W2C (010)/triclinic HfZrO4 (001) [baddeleyite (001)] by ML-r²SCAN+rVV10 with HSE06 band edges (remark: this method failed a lab check) -> Schottky barrier height for electrons 1.4 eV
Mo2N (101)/Ag2SiO3 (001) by ML-r²SCAN+rVV10 with HSE06 band edges (remark: this method failed a lab check) -> Schottky barrier height for electrons 0.4 eV
Fm-3m ZrC(100) on P-3m1 Ge2As2Te5(0001) by ML-r²SCAN+rVV10 with HSE06 band edges (remark: this method failed a lab check) -> Schottky barrier height for electrons 0.1 eV
Co2FeAl (111)/Sc2S3 (111) by ML-r²SCAN+rVV10 with HSE06 band edges (remark: this method failed a lab check) -> Schottky barrier height for electrons 0.2 eV
P4/nmm ZrSiSe(001) on P63/mmc GaSe(0001) by ML-r²SCAN+rVV10 with HSE06 band edges (remark: this method failed a lab check) -> Schottky barrier height for electrons 1.2 eV
Tc (10-10)/AgBr (111) by ML-r²SCAN+rVV10 with HSE06 band edges (remark: this method failed a lab check) -> Schottky barrier height for electrons 0.6 eV
Co2FeAl (111)/NaCl (110), lattice match 3 by ML-r²SCAN+rVV10 with HSE06 band edges (remark: this method failed a lab check) -> Schottky barrier height for electrons 1.9 eV
MnSb (10-11)/BaCO3 (001), lattice match 2 by ML-r²SCAN+rVV10 with HSE06 band edges (remark: this method failed a lab check) -> Schottky barrier height for electrons 1.7 eV
TmTl (110)/SrS (100) by ML-r²SCAN+rVV10 with HSE06 band edges (remark: this method failed a lab check; 4f levels left out) -> Schottky barrier height for electrons 0.3 eV
HfTe3 (10-1)/tetragonal BaTiO3 (100) by ML-r²SCAN+rVV10 with HSE06 band edges (remark: this method failed a lab check) -> Schottky barrier height for electrons 0.5 eV
Ag (110)/AgBr (100) by ML-r²SCAN+rVV10 with HSE06 band edges (remark: this method failed a lab check) -> Schottky barrier height for electrons 0.9 eV
Fd-3m YRh2(110) on P4/nmm LaOBr(001) by ML-r²SCAN+rVV10 with HSE06 band edges (remark: this method failed a lab check) -> Schottky barrier height for electrons 1.2 eV
Al (100)/ScAlN2 (100) [wurtzite (11-20)], lattice match 2 by ML-r²SCAN+rVV10 with HSE06 band edges (remark: this method failed a lab check) -> Schottky barrier height for electrons 1.6 eV
HfN (100)/GaP (100), lattice match 2 by ML-r²SCAN+rVV10 with HSE06 band edges (remark: this method failed a lab check) -> Schottky barrier height for electrons 1.2 eV
Sr2Nb5O9 (001)/Al5C3N (0001) by ML-r²SCAN+rVV10 with HSE06 band edges (remark: this method failed a lab check) -> Schottky barrier height for electrons 0.8 eV
P21/m Nb2Se3(10-1) on Fm-3m CaO(100) by ML-r²SCAN+rVV10 with HSE06 band edges (remark: this method failed a lab check) -> Schottky barrier height for electrons 4.1 eV
LaRh2 (110)/Cu2O (111) by ML-r²SCAN+rVV10 with HSE06 band edges (remark: this method failed a lab check) -> Schottky barrier height for electrons 0.7 eV
Nb5Se4 (110)/cubic C (110) by ML-r²SCAN+rVV10 with HSE06 band edges (remark: this method failed a lab check) -> Schottky barrier height for electrons 4.1 eV
WB2 (0001)/hexagonal MoTe2 (0001) by ML-r²SCAN+rVV10 with HSE06 band edges (remark: this method failed a lab check) -> Schottky barrier height for electrons 0.4 eV
Pt (110)/Ba2Bi2O5 (100) by ML-r²SCAN+rVV10 with HSE06 band edges (remark: this method failed a lab check) -> Schottky barrier height for electrons 1.2 eV
Pd5B2 (100)/AlSb (100) by ML-r²SCAN+rVV10 with HSE06 band edges (remark: this method failed a lab check) -> Schottky barrier height for electrons 1.1 eV
bcc W (100)/CdSiAs2 (101) by ML-r²SCAN+rVV10 with HSE06 band edges (remark: this method failed a lab check) -> Schottky barrier height for electrons 0.8 eV
Fm-3m YP(100) on P4/n SrBr2(001) by ML-r²SCAN+rVV10 with HSE06 band edges (remark: this method failed a lab check) -> Schottky barrier height for electrons 2.4 eV
P-3m1 Sc2C(01-11) on F-43m TiPtGe(100) by ML-r²SCAN+rVV10 with HSE06 band edges (remark: this method failed a lab check) -> Schottky barrier height for electrons 0.9 eV
Ag (110)/Ba2ZnO3 (010) by ML-r²SCAN+rVV10 with HSE06 band edges (remark: this method failed a lab check) -> Schottky barrier height for electrons 2.7 eV
TiSi (001)/NiTiO3 (0001) by ML-r²SCAN+rVV10 with HSE06 band edges (remark: this method failed a lab check) -> Schottky barrier height for electrons 1.0 eV
MoC (10-10)/MgSc2S4 (100), lattice match 2 by ML-r²SCAN+rVV10 with HSE06 band edges (remark: this method failed a lab check) -> Schottky barrier height for electrons 0.5 eV
Al (110)/BaGeF6 (01-12) by ML-r²SCAN+rVV10 with HSE06 band edges (remark: this method failed a lab check) -> Schottky barrier height for electrons 1.3 eV
LuIr2 (100)/CaMoO4 (001) by ML-r²SCAN+rVV10 with HSE06 band edges (remark: this method failed a lab check) -> Schottky barrier height for electrons 0.6 eV
ScGe (001)/AuI (001) by ML-r²SCAN+rVV10 with HSE06 band edges (remark: this method failed a lab check) -> Schottky barrier height for electrons 1.0 eV
Ta (100)/cubic ZnS (110) by ML-r²SCAN+rVV10 with HSE06 band edges (remark: this method failed a lab check) -> Schottky barrier height for electrons 1.2 eV
MoGe2 (001)/CaWO4 (101) by ML-r²SCAN+rVV10 with HSE06 band edges (remark: this method failed a lab check) -> Schottky barrier height for electrons 1.3 eV